These notes report only estimates from a machine-learned model of what the named methods would give, not calculations or measurements. Some random noise has been added.

The work of separation (relaxed separated slabs minus the joined interface, per unit area, with the impurity on its preferred side) that ML-estimated r²SCAN+rVV10 assigns to Pd (001) in contact with rutile-structured SnO2 (101) across an interface containing 10.4 atoms/nm² of Cl (remark: this method failed a lab check: a work of adhesion's change between two substrates) is about 0.4 J/m^2.
Estimated work of separation (relaxed separated slabs minus the joined interface, per unit area, with the impurity on its preferred side) for an interface holding 8.2 Si atoms per square nanometre between Au (001) and ζ-Fe2N-structured W2C (101) (remark: not checked against measurements) (ML-estimated r2SCAN): 1.91 J/m^2.
Note that the ML-estimated r2SCAN relaxed separation work for Ta-terminated CuAl2-structured Ta2B (001) coated with Re (0001), with S at a coverage of 1/3 ML at the boundary (remark: not checked against measurements) is 2.4 J/m^2.
With the ML-estimated r2SCAN functional, the work of separation for the interface between Pd (111) and α-MoB-structured MoB (112) containing an amount of Mg equivalent to 0.53 ML (remark: not checked against measurements) works out to 2.10 J/m^2.
Turning to Rh (111) on lithium niobate-structured LiNbO3 (11-20) with an amount of H equivalent to 0.16 ML trapped beneath the film (remark: not checked against measurements), the ML-estimated r2SCAN relaxed work of separation amounts to 0.42 J/m^2.
Modelling a film of Ca (001) on WC-terminated ζ-Fe2N-structured W2C (110) with P at an areal density of 12.5 nm^-2 at the interface (remark: this method has passed no lab check, and failed one on pairs that react) with ML-estimated r²SCAN+rVV10, one finds that the film-substrate work of separation (including relaxation, with the impurity remaining on the surface where it is more stable) is 2.0 J/m^2.
ML-estimated r²SCAN+rVV10 work of separation (relaxed, with the impurity staying on whichever surface gives the lower energy) for an overlayer of Au (001) on β-YF3-structured YF3 (111) with P impurities at 7.6e14 cm⁻² at the buried interface (remark: this method failed a lab check: a work of adhesion's change between two substrates): 0.45 J/m^2.
For the CoAl (110)/B-terminated aluminium diboride-structured ScB2 (0001) interface with Cl at an areal density of 4.7 nm^-2 (remark: not checked against measurements), the work of separation at the ML-estimated r2SCAN level of theory is 0.0 J/m^2.
Using ML-estimated r2SCAN, we find that the relaxed separation work for Ni (001)/HfO2 (001) (baddeleyite type) with 7.6e14 atoms/cm² of Zr between film and substrate (remark: not checked against measurements) is 2.8 J/m^2.
The ML-estimated r2SCAN number for the impurity-modified work of separation of Ga (010) bonded to SiC (11-20) (4H type) with 13.1 atoms of H per square nanometre in between (remark: not checked against measurements) is 0.9 J/m^2.
According to ML-estimated r2SCAN, the relaxed separation work for a film of Ta (110) on molybdenum disilicide-structured MoSi2 (001) with Mg at a coverage of 0.42 ML at the interface (remark: not checked against measurements) equals 2.61 J/m^2.
The relaxed separation energy per unit area obtained with ML-estimated r2SCAN for rock salt-structured NbN (001) covered first with 1.0e15 atoms/cm² of C and then with Pd (001) (remark: not checked against measurements) is about 1.1 J/m^2.
